These calculated values have been blurred a little, so none is exact

{"compound": "cubic carbon", "space_group": "Fd-3m, #227", "system": "S–O complex (SC–OC)", "method": "approximate HSE06", "remark": "O_C–S_C(0) has rearranged away from the named sites; O_C–S_C(-1) has rearranged away from the named sites", "(0/-) CTL above the VBM [eV]": 4.34}
{"compound": "cubic scandia", "space_group": "Ia-3, #206", "system": "vacancy–F complex (VSc–FO)", "method": "approximate HSE06", "remark": "at or just beyond a band edge in HSE06", "(2-/4-) CTL above the VBM [eV]": 5.97}
{"compound": "BN", "space_group": "F-43m", "system": "S on N's site next to a vacancy of B", "method": "approximate HSE06", "(-/2-) CTL above the VBM [eV]": 3.28}
{"compound": "rutile (titania)", "system": "Nb–Al complex (NbTi–AlTi)", "method": "approximate HSE06", "remark": "sensitive to the host's soft mode", "(2+/+) CTL above the VBM [eV]": 0.18}
{"compound": "β-silicon nitride", "system": "vacancy–Hf complex (VSi–HfSi)", "method": "approximate HSE06", "remark": "the host may rearrange around Hf_Si–v_Si(-2); Hf_Si–v_Si(-4) may not be converged; Hf_Si–v_Si can rearrange into a lower defect", "(2-/4-) CTL above the VBM [eV]": 2.63}
{"compound": "diamond cubic Si", "space_group": "Fd-3m", "system": "Sn on Si's site next to interstitial Si", "method": "approximate HSE06", "(2+/0) CTL above the VBM [eV]": 1.14}
{"compound": "monoclinic ordered Hf0.5Zr0.5O2", "space_group": "Pc, #7", "system": "Y–Sr complex (YZr–SrHf), an ordered alloy", "method": "approximate HSE06", "remark": "the host may rearrange around Sr_Hf–Y_Zr(+1); the host may rearrange around Sr_Hf–Y_Zr(0)", "(+/0) CTL above the VBM [eV]": 0.81}
{"compound": "4H-SiC", "space_group": "P63mc", "system": "Ge on Si's site next to vanadium (V, which isn't a vacancy) on Si's site", "method": "approximate HSE06", "(0/-) CTL above the VBM [eV]": 1.93}
{"compound": "monoclinic hafnia", "space_group": "P21/c, #14", "system": "Cu–Ca complex (Cu_i–Ca_Hf)", "method": "approximate HSE06", "(2+/+) CTL above the VBM [eV]": -0.29}
{"compound": "HfSiO4", "space_group": "I41/amd", "system": "Al on Si's site next to Si on Hf's site", "method": "approximate HSE06", "remark": "Al_Si–Si_Hf(+1) can rearrange into a lower defect; Al_Si–Si_Hf can rearrange into a lower defect; the host may rearrange around Al_Si–Si_Hf(+1); the host may rearrange around Al_Si–Si_Hf(+2)", "(2+/+) CTL above the VBM [eV]": 0.13}
{"compound": "zinc-blende GaSb", "space_group": "F-43m", "system": "Ga vacancy", "method": "approximate HSE06", "(-/2-) CTL above the VBM [eV]": 0.01}
{"compound": "ZB gallium(III) arsenide", "system": "vacancy–In complex (VGa–InGa)", "method": "approximate HSE06", "remark": "In_Ga–v_Ga can rearrange into a lower defect", "(0/-) CTL above the VBM [eV]": 0.41}
{"compound": "alpha-aluminum oxide", "space_group": "R-3c, #167", "system": "Si–C complex (SiAl–CAl)", "method": "approximate HSE06", "(+/0) CTL above the VBM [eV]": 4.97}
{"compound": "monoclinic IGZO", "space_group": "P2/m, #10", "system": "vacancy–Al complex (VO–AlGa), an ordered alloy", "method": "approximate HSE06", "(2+/0) CTL above the VBM [eV]": 2.83}
{"compound": "zinc-blende ZnTe", "system": "H–Cl complex (H_i–Cl_Te)", "method": "approximate HSE06", "(2+/0) CTL above the VBM [eV]": 0.28}
{"compound": "alpha-quartz SiO2", "space_group": "P3221", "system": "P on Si's site next to interstitial O", "method": "approximate HSE06", "(0/-) CTL above the VBM [eV]": 3.55}
{"compound": "wurtzite aluminum nitride", "space_group": "P63mc, #186", "system": "vacancy–Hf complex (VAl–HfAl)", "method": "approximate HSE06", "(+/0) CTL above the VBM [eV]": 1.18}
{"compound": "zircon-type ZrSiO4", "system": "Y–F complex (YZr–FO)", "method": "approximate HSE06", "(+/0) CTL above the VBM [eV]": -0.05}
{"compound": "monoclinic zirconium dioxide", "system": "F–N complex (F_i–N_O)", "method": "approximate HSE06", "remark": "N_O–F_i(+6) can rearrange into a lower defect; the host may rearrange around N_O–F_i(+6); N_O–F_i(+6) may not be converged; N_O–F_i(+4) can rearrange into a lower defect; the host may rearrange around N_O–F_i(+4); N_O–F_i can rearrange into a lower defect", "(6+/4+) CTL above the VBM [eV]": 0.64}
{"compound": "2H-molybdenum disulphide", "space_group": "P63/mmc, #194", "system": "Re–O complex (ReMo–OS)", "method": "approximate HSE06", "(+/0) CTL above the VBM [eV]": 0.97}